Task: estimate the ML-r2SCAN result for Sc9Pt10 (space group P4/m).
Answer: ρλ 13.2 ×10⁻¹⁶ Ω m²